# A fitted model's guesses (not simulated directly)

Within ML-DFT (r2SCAN), intermetallic SrNiIrCu (R3m, No. 160) is found to have a localised surface plasmon Q factor (−ε_1/ε_2) for 633 nm light of 0.06.
Within ML-DFT (r2SCAN), Sc2ON (R-3m, No. 166) is found to have a localised surface plasmon Q factor (−ε_1/ε_2) for 633 nm light of 4.29.